| formula | theory | remark | electron barrier [eV] |
|---|---|---|---|
| Mn5Si3/germanium (110) interface | ML-r²SCAN with HSE06 band edges | this method failed a lab check | 0.5 |
| Mg2La on SiGe(001) | ML-r²SCAN with HSE06 band edges | this method failed a lab check | 0.4 |
| ScAu/SiGe (100) interface | ML-r²SCAN with HSE06 band edges | this method failed a lab check | 0.3 |
| divanadium carbide/H-terminated diamond (111) interface | ML-r²SCAN with HSE06 band edges | this method failed a lab check | 4.6 |
| Pt2Ge/β-Ga2O3 (001) interface | ML-r²SCAN with HSE06 band edges | this method failed a lab check | 1.1 |
| Ta3B4 on AlGaN2(000-1) | ML-r²SCAN with HSE06 band edges | this method failed a lab check | 1.5 |
| ScGa3/β-Ga2O3 (001) interface | ML-r²SCAN with HSE06 band edges | this method failed a lab check | 0.0 |
| scandium phosphide/InGaAs2 (001) interface | ML-r²SCAN with HSE06 band edges | this method failed a lab check | 0.0 |
| HfGa3/β-Ga2O3 (100) interface | ML-r²SCAN with HSE06 band edges | this method failed a lab check | 0.1 |
| Ti2AlN on Ge(001) | ML-r²SCAN with HSE06 band edges | this method failed a lab check | 0.5 |
| barium/InAlP2 (001) interface | ML-r²SCAN with HSE06 band edges | this method failed a lab check | 0.9 |
| YGa2 on AlGaAs2(110) | ML-r²SCAN with HSE06 band edges | this method failed a lab check | 0.8 |
| Au2Ga/InGaP2 (001) interface | ML-r²SCAN with HSE06 band edges | this method failed a lab check | 1.0 |
| platinum monogermanide/β-Ga2O3 (010) interface | ML-r²SCAN with HSE06 band edges | this method failed a lab check | 0.9 |
| Zr3Au/diamond (110) interface | ML-r²SCAN with HSE06 band edges | this method failed a lab check | 4.4 |
| V3Ir/silicon (100) interface | ML-r²SCAN with HSE06 band edges | this method failed a lab check | 0.6 |
| Ti3Pd5/aluminum nitride (000-1) interface | ML-r²SCAN with HSE06 band edges | this method failed a lab check | 2.5 |
| YAs on AlN(0001) | ML-r²SCAN with HSE06 band edges | this method failed a lab check | 2.5 |
| Zr2Ga/aluminum arsenide (001) interface | ML-r²SCAN with HSE06 band edges | this method failed a lab check | 0.7 |
| Ni2Ga3/β-Ga2O3 (-201) interface | ML-r²SCAN with HSE06 band edges | this method failed a lab check | 0.5 |
| NbCrN on 6H-SiC(0001) | ML-r²SCAN with HSE06 band edges | this method failed a lab check | 1.0 |
| BePd/indium phosphide (110) interface | ML-r²SCAN with HSE06 band edges | this method failed a lab check | 0.3 |
| vanadium dihydride/indium phosphide (110) interface | ML-r²SCAN with HSE06 band edges | this method failed a lab check | 0.2 |
| ScNi2/gallium nitride (10-10) interface | ML-r²SCAN with HSE06 band edges | this method failed a lab check | 1.1 |
| Sc5Si3 on Si(001), with segregated Ca | ML-r²SCAN with HSE06 band edges | this method failed a lab check | 0.1 |
| Ti3Ir on Si(001), with segregated Ca | ML-r²SCAN with HSE06 band edges | this method failed a lab check | 0.2 |
| ScNi2/cadmium telluride (110) interface | ML-r²SCAN with HSE06 band edges | this method failed a lab check | -0.1 |
| PdZn on InAlAs2(001) | ML-r²SCAN with HSE06 band edges | this method failed a lab check | 0.6 |
| Ti3Sb/silicon (100) interface | ML-r²SCAN with HSE06 band edges | this method failed a lab check | 0.3 |
| Au2Bi/gallium arsenide (100) interface | ML-r²SCAN with HSE06 band edges | this method failed a lab check | 0.8 |
| cobalt aluminide/c-BN (001) interface | ML-r²SCAN with HSE06 band edges | this method failed a lab check | 2.9 |
| GdB6 on AlGaN2(000-1) | ML-r²SCAN with HSE06 band edges | this method failed a lab check; 4f levels left out | 1.5 |